Machine-learning estimates for real and hypothetical materials.

| Crystal | Functional | Remark | Static relative permittivity ε$_r$ |
|---|---|---|---|
| amorphous silicon yttrium lithium oxide (Si$_{0.77}$Y$_{0.17}$Li$_{0.06}$O$_{1.825}$) | ML-r2SCAN meta-GGA | a learned potential made the glass | 6.0 |
| amorphous bismuth hafnium aluminum oxide (Bi$_{0.81}$Hf$_{0.1}$Al$_{0.09}$O$_{1.55}$) | ML-r2SCAN meta-GGA | a learned potential made the glass | 24 |
| amorphous H-C-Si-O (27 at.% C, 24 at.% Si and 8 at.% O, balance H, density 2.336 g/cm³) | ML-r2SCAN meta-GGA | a learned potential made the glass | 6.3 |
| amorphous SiBYON (18.7 at.% Si, 9.3 at.% B, 9.3 at.% Y, 57 at.% O and 5.6 at.% N) | ML-r2SCAN meta-GGA | a learned potential made the glass | 8 |
| amorphous TiON (39.3 at.% Ti, 24.9 at.% O and 35.8 at.% N) | ML-r2SCAN meta-GGA | a learned potential made the glass | 37 |
| amorphous Sn36Zn26Ga20In18 oxide | ML-r2SCAN meta-GGA | a learned potential made the glass | 14 |
| amorphous aluminum zinc oxide (Al$_{0.83}$Zn$_{0.17}$O$_{1.415}$) | ML-r2SCAN meta-GGA | a learned potential made the glass | 9 |
| amorphous hafnium niobium oxide (Hf$_{0.54}$Nb$_{0.46}$O$_{2.23}$) | ML-r2SCAN meta-GGA | a learned potential made the glass | 20 |
| amorphous Zr-Sn-O (cation ratio Zr:Sn = 56:44) | ML-r2SCAN meta-GGA | a learned potential made the glass | 19 |
| amorphous lanthanum yttrium barium oxide (La$_{0.84}$Y$_{0.1}$Ba$_{0.06}$O$_{1.47}$) | ML-r2SCAN meta-GGA | a learned potential made the glass | 25 |
| amorphous tantalum gallium oxide (Ta$_{0.89}$Ga$_{0.11}$O$_{2.39}$) | ML-r2SCAN meta-GGA | a learned potential made the glass | 17 |
| amorphous Ti-Si-O (cation ratio Ti:Si = 68:32) | ML-r2SCAN meta-GGA | a learned potential made the glass | 15 |